# Neural-network predictions for real and hypothetical materials (not calculations)

1. Fe2RuZnC (P4/mmm): ML-DFT-r2SCAN plasma frequency 2.5 eV